Output of a DFT surrogate for materials that may not exist:

MgHgCd2Se4 (I-42m), Bi on Mg's site, in the growth that favours it most
functional: ML-r²SCAN+rVV10 with HSE06 band edges
remark: further charges may be stable
formation energy with Fermi level in mid gap: 0.46 eV

LiGeSi3As4 (P2/m), Si vacancy, in the growth that favours it most
functional: ML-r²SCAN+rVV10 with HSE06 band edges
remark: further charges may be stable
formation energy with Fermi level in mid gap: 1.54 eV

ZrSe2 (P-3m1), point defect Br_i
functional: an ML model of the study of a defect (r²SCAN+rVV10, against HSE06's band edges)
remark: further charges may be stable
defect's formation energy in mid-gap, under the growth that favours it: 2.00 eV

SiS2 (P63/mmc), Tm on Si's site, in the growth that favours it most
functional: ML-r²SCAN+rVV10 with HSE06 band edges
remark: further charges may be stable
formation energy with Fermi level in mid gap: 1.79 eV

In2GaF5 (C2/c), point defect Sn_In, in the growth that favours it most
functional: ML-r²SCAN+rVV10 with HSE06 band edges
remark: further charges may be stable
formation energy with Fermi level in mid gap: 0.65 eV

BaMg2P2 (P-3m1), point defect Li_Mg, in the growth that favours it most
functional: ML-r²SCAN+rVV10 with HSE06 band edges
remark: further charges may be stable
formation energy with Fermi level in mid gap: 0.52 eV

Mg3CdSe4 (P-4m2), point defect V_Mg, in the growth that favours it most
functional: ML-r²SCAN+rVV10 with HSE06 band edges
remark: further charges may be stable
formation energy with Fermi level in mid gap: 1.82 eV

RhSbS (P213), point defect V_S, in the growth that favours it most
functional: ML-r²SCAN+rVV10 with HSE06 band edges
remark: further charges may be stable
formation energy with Fermi level in mid gap: 2.11 eV

Ag2CaZn3Ga2S8 (P1), Ca on Zn's site, in the growth that favours it most
functional: ML-r²SCAN with HSE06 band edges
remark: further charges may be stable
formation energy with Fermi level in mid gap: 0.79 eV

Tb2Sn2O7 (Fd-3m), point defect Mg_Tb, in the growth that favours it most
functional: ML-r²SCAN with HSE06 band edges
remark: further charges may be stable
formation energy with Fermi level in mid gap: 0.68 eV

KLiGe4N6 (Cmc21), point defect Sb_Ge
functional: an ML model of the study of a defect (r²SCAN, against HSE06's band edges)
remark: further charges may be stable
defect's formation energy in mid-gap, under the growth that favours it: 1.94 eV

MgScAlSiN4 (Pc), point defect Bi_Si
functional: an ML model of the study of a defect (r²SCAN, against HSE06's band edges, with one trapped carrier's self-interaction removed)
remark: further charges may be stable
defect's formation energy in mid-gap, under the growth that favours it: 4.05 eV

La2ZnPtO6 (P21/c), Eu on La's site, in the growth that favours it most
functional: ML-r²SCAN with HSE06 band edges
remark: further charges may be stable
formation energy with Fermi level in mid gap: 0.21 eV

CaSc2Te4 (P2/m), point defect H_i
functional: an ML model of the study of a defect (r²SCAN+rVV10, against HSE06's band edges)
remark: further charges may be stable
defect's formation energy in mid-gap, under the growth that favours it: 1.67 eV

Ag2MgSiSe4 (I-42m), Al on Si's site
functional: an ML model of the study of a defect (r²SCAN+rVV10, against HSE06's band edges)
remark: further charges may be stable
defect's formation energy in mid-gap, under the growth that favours it: 0.10 eV

BaCO3 (Pm-3m), point defect Ba_i, in the growth that favours it most
functional: ML-r²SCAN with HSE06 band edges
remark: further charges may be stable
formation energy with Fermi level in mid gap: 5.98 eV